The numbers that follow are not calculations or measurements: all are machine-learned estimates of what the specified method would give. Some random noise has been added.

With exchange and correlation described by ML-r2SCAN+rVV10, the relaxed work of separation (cost per unit area of detaching the film, with the impurity on the more favourable face) for a film of Bi(0001) on Pd2Si(10-11) (Fe2P structure) with S at 1.12 monolayer coverage at the interface (remark: this method has passed no lab check, and failed one on pairs that react) is 0.5 J/m².
For a system consisting of interstitial Nb directly beside one Zn atom in an interstitial position in litharge-type SnO (remark: all defects neutral), the ML-HSE06 defect-defect binding energy is -0.1 eV.
Based on ML-HSE06, the neutral-interstitial binding energy for an extra Cr atom between lattice sites added to a complex of one vacancy and three Si on adjoining lattice sites in germanium is estimated at about 3.55 eV.
ML-HSE06 | LaAlO3 (R-3c) containing Co substituting for Al and interstitial Sc as nearest neighbours | neutral-pair binding energy | 5.4 eV
If ML-HSE06 is used for an empty Ce lattice site in CeO2 (Fm-3m) after capturing a single Cu interstitial (remark: all defects neutral), the resulting pairwise binding energy is 4.9 eV.
The ML-r2SCAN prediction for the segregation energy (best interface site versus semiconductor bulk, negative values favour pile-up) of S on the Si sublattice located at the Si(111)/Nb3Ge boundary (remark: an idealized interface) is -2.5 eV.
Modelling the defect in silicon made by adding an extra Ru atom between lattice sites to a monovacancy with one Bi substituted in its first shell with ML-HSE06, one finds that the interstitial detachment energy (cost of moving the added interstitial far from the cluster, all species neutral) is 3.38 eV.
Property: neutral-state binding energy; system: monolayer WS2 with Re occupying one W site sitting right next to a single Li adatom; ML-HSE06 value: 1.61 eV.
Evaluating the solute segregation energy (energy with the dopant at its preferred interface site less that with it in the semiconductor) for the Ca5Ge3 (relaxed from COD 1525750)/Si(110) interface with an extra Nb atom between lattice sites (remark: an idealized interface) with ML-r2SCAN gives -0.98 eV.
Based on ML-HSE06, the defect-pair binding energy (all species neutral, positive for attraction) for a defect pair in CaF2 with As substituting for F next to Cd substituting for Ca is estimated at 1.34 eV.
In the ML-HSE06 description of a complex of the Ga-on-Si substitution and Ni occupying one Si site at nearest-neighbour separation in SiGe, ordered as zinc blende (the real alloy is random), the neutral-pair binding energy (positive when the pair is more stable than its separate neutral parts) is -0.1 eV.
The ML-r2SCAN result for the work of separation (relaxed, with the impurity staying on whichever surface gives the lower energy) of the Sb(0001)/ruthenium diboride-type RuB2(110) interface after the addition of F at a dose of 6.8e14 cm^-2 (remark: not checked against measurements) is about 0.2 J/m².
The work of separation (relaxed separated slabs minus the joined interface, per unit area, with the impurity on its preferred side) obtained with ML-r2SCAN for the Fe(110)/TiN(001) (rock salt structure) boundary decorated with 1.1e15 atoms/cm² of O (remark: not checked against measurements) is 1.8 J/m2.
